Estimated by a model fitted to DFT

With estimated HSE06, we obtain for Al on Si's site next to a vacancy of Si in diamond cubic Si in Fd-3m (remark: shallow levels aren't counted) a (+1/0) level relative to the valence band maximum of 0.21 eV.

With surrogate HSE06, we obtain for molybdenum on the lanthanum site next to zirconium on the lanthanum site in hexagonal La<sub>2</sub>O<sub>3</sub> (remark: shallow levels aren't counted) a (+2/+1) level relative to the valence band maximum of 3.84 eV.

With ML-predicted HSE06, we obtain for Cu on Si's site next to W on Hf's site in HfSiO4 in I41/amd (remark: shallow levels aren't counted) a (-3/-4) level relative to the valence band maximum of 6.65 eV.

Calculations on rhenium on the indium site next to zinc on the indium site in cubic In<sub>2</sub>O<sub>3</sub> with surrogate HSE06 (remark: shallow levels aren't counted) yield a (+2/+1) level relative to the valence band maximum of 2.29 eV.

Calculations on an iron interstitial defect next to a nitrogen interstitial defect in monoclinic HfO<sub>2</sub> in P2<sub>1</sub>/c with estimated HSE06 (remark: shallow levels aren't counted) yield a (+3/+2) level relative to the valence band maximum of 1.83 eV.

With ML-HSE06, we obtain for chlorine on the arsenic site next to lutetium on the gallium site in zinc-blende GaAs in F-43m (remark: shallow levels aren't counted) a (+2/+1) level relative to the valence band maximum of 0.92 eV.

With surrogate HSE06, we obtain for phosphorus on the silicon site next to a carbon interstitial defect in Si<sub>2</sub>N<sub>2</sub>O in Cmc2<sub>1</sub> (remark: shallow levels aren't counted) a (+2/+1) level relative to the valence band maximum of 1.13 eV.

With ML-HSE06, we obtain for a hydrogen interstitial defect next to a sodium interstitial defect in rhombohedral AlLaO<sub>3</sub> in R-3c (remark: shallow levels aren't counted) a (+2/0) level relative to the valence band maximum of 4.07 eV.

With surrogate HSE06, we obtain for arsenic on the silicon site next to hafnium on the silicon site in β-Si<sub>3</sub>N<sub>4</sub> (remark: shallow levels aren't counted) a (+1/-1) level relative to the valence band maximum of 3.26 eV.

Calculations on nitrogen on the oxygen site next to a chlorine interstitial defect in baddeleyite (ZrO<sub>2</sub>) with ML-predicted HSE06 (remark: shallow levels aren't counted) yield a (0/-1) level relative to the valence band maximum of 3.02 eV.

With ML-HSE06, we obtain for arsenic on the hafnium site next to strontium on the zirconium site in ordered Hf<sub>0.5</sub>Zr<sub>0.5</sub>O<sub>2</sub> in Pc (ordered alloy) (remark: shallow levels aren't counted) a (+1/-1) level relative to the valence band maximum of 1.23 eV.

With surrogate HSE06, we obtain for niobium on the titanium site next to rhenium on the titanium site in anatase (TiO<sub>2</sub>) (remark: shallow levels aren't counted) a (+3/+2) level relative to the valence band maximum of 2.95 eV.

With estimated HSE06, we obtain for an oxygen monovacancy next to a cobalt interstitial defect in sapphire (Al<sub>2</sub>O<sub>3</sub>) (remark: shallow levels aren't counted) a (+5/+4) level relative to the valence band maximum of 0.24 eV.

With ML-estimated HSE06, we obtain for Mg on Ge's site next to Nb on Ge's site in alpha-quartz GeO2 in P3121 (remark: shallow levels aren't counted) a (0/-1) level relative to the valence band maximum of 2.32 eV.

With ML-predicted HSE06, we obtain for arsenic on the oxygen site next to zirconium on the gallium site in beta-Ga<sub>2</sub>O<sub>3</sub> (remark: shallow levels aren't counted) a (+2/+1) level relative to the valence band maximum of 2.1 eV.

With ML-estimated HSE06, we obtain for gallium on the yttrium site next to interstitial yttrium in bixbyite Y<sub>2</sub>O<sub>3</sub> (remark: shallow levels aren't counted) a (+3/+1) level relative to the valence band maximum of 3.82 eV.